La$_5$Si$_2$As [I4/mcm]; ML-r2SCAN+rVV10; bulk modulus: 54 GPa
SrCaZr$_2$O$_6$ [Cmmm], (150) slab, from the bulk band edges; ML-HSE06 hybrid DFT; VBM depth below vacuum: 6.22 eV
Mg$_2$AgAl [Fm$\bar{3}$m], (211) slab; ML-r2SCAN meta-GGA; electron work function: 3.83 eV
Ag2AlBSe4 [I-4], interstitial Li; an ML model of the study of a defect (r2SCAN, against HSE06's band edges) (remark: further charges may be stable); E$_f$(defect) at E$_F$ = (E$_V$ + E$_C$)/2 for the most favorable chemical potentials: 1.44 eV